* Gd₇Ni₂₂O₃₇ (Fd3̄m): ML-r2SCAN+U B 182 GPa
* YZr2Cu (Immm): ML-r²SCAN rms Fermi velocity ⟨v_F²⟩^(1/2) 3.80 ×10⁵ m/s
* Tm3InN (Pm-3m): ML-r²SCAN interband ε2 averaged over 800–2500 nm 3.2
* Al3MgV2O9 (P-3m1): ML-r²SCAN visible light transmission (VLT) through a 10 nm film 97 %
* Sm2Mo3O12 (C2/c): ML-r²SCAN phonon contribution to the Helmholtz free energy (T = 1000 K) -228 meV/atom
* BiCrTeO6 (P321): ML-r²SCAN average volume per atom 12.6 Å³/atom
* ZrC (Pnma), neutral Zr monovacancy, Zr-rich regime: ML-r²SCAN unrelaxed defect formation energy 9.5 eV
* Rb₂Sn(SbO₄)₂ (P3̄): ML-r2SCAN shifted to the HSE06 gap limiting efficiency of a 0.5-micrometre-thick solar cell based on the direct absorption spectrum 0.0 %
* YLaSiO₅ (Pbca): ML-r2SCAN+SOC spin splitting ΔEVB 0.00 meV
* Y₂Al₁₂SiRu₃ (P3m1): ML-r²SCAN B 122 GPa
* GdBi2O4I (P4/mmm): ML-r2SCAN shifted to the HSE06 gap absorption threshold for vertical transitions at α = 10 μm⁻¹ 3.66 eV
* C10H20O7 (I4/m): ML-r²SCAN elastic stiffness constant C44 9.0 GPa